Estimated by a model fitted to DFT

YF3, Te_F bound to a nearest-neighbour F vacancy [+2], orthorhombic by ML-predicted HSE06 → long-range migration barrier 1.82 eV
InGaAs2, diffusing Hf interstitials in charge state 0, ordered zinc-blende by surrogate r2SCAN → diffusion barrier 1.09 eV